{"compound": "Ba2LiIrO6", "space_group": "R-3", "method": "ML-r2SCAN+rVV10", "tensile modulus [GPa]": 117}
{"compound": "Pd2Sn8Sb", "space_group": "P1", "method": "ML-r2SCAN", "imaginary part of the dielectric constant due to interband transitions at 1.25 eV": 57.0}
{"compound": "CaTa2O4", "space_group": "Pbcm", "method": "ML-r2SCAN", "electron DOS effective mass [m_e]": 2.9}
{"compound": "Mg2Ni3Cu", "space_group": "Cmmm", "method": "ML-r2SCAN", "elastic stiffness constant C66 [GPa]": 49.2}
{"compound": "La2Ag3Tl2", "space_group": "C2/m", "method": "ML-r2SCAN", "width of the photon-energy range with hyperbolic dispersion [eV]": 0.000}
{"compound": "Sr2MnGeSe5", "space_group": "Cmc21", "method": "ML-r2SCAN+rVV10", "energy offset ΔE to the next same-spin valence band [eV]": 0.005}
{"compound": "La4NiCu3", "space_group": "Pmm2", "method": "ML-r2SCAN", "remark": "probably metallic, and in good metals electrons carry most of the heat", "minimum lattice contribution to the thermal conductivity [W m-1 K-1]": 0.351}
{"compound": "C10H6Br2N2O2", "space_group": "P-4", "method": "ML-r2SCAN+rVV10", "E_coh per atom [eV/atom]": 5.06}
{"compound": "Sc2Br5", "space_group": "P21/m", "method": "ML-r2SCAN+rVV10", "predicted dE_g^dir/d ln V [eV]": 0.51}
{"compound": "MnRhO4", "space_group": "P21/c", "method": "ML-r2SCAN+U", "spin polarization ratio at the Fermi level [%]": 98}
{"compound": "La2PdZn4Ga3", "space_group": "P-4m2", "method": "ML-r2SCAN", "solar-weighted absorptance of an optically thick sample [%]": 38.8}
{"compound": "Y3CuNiSn3", "space_group": "R3m", "method": "ML-r2SCAN", "spin-orbit-corrected cohesive energy E_coh [eV/atom]": 4.43}
{"compound": "LaMg7Ni2O", "space_group": "Cm", "method": "ML-r2SCAN", "reflectance (λ = 633 nm) [%]": 60.4}
{"compound": "HoVO4", "space_group": "I41/a", "method": "ML-r2SCAN shifted to the HSE06 gap", "no(589 nm)": 2.28}
{"compound": "YCu2Zn", "space_group": "R-3m", "method": "ML-r2SCAN", "imaginary part of the dielectric constant due to interband transitions at 0.75 eV": 38.2}
{"compound": "CuZnGa4", "space_group": "I4/mcm", "method": "ML-r2SCAN", "product of resistivity and mean free path [×10⁻¹⁶ Ω m²]": 12.0}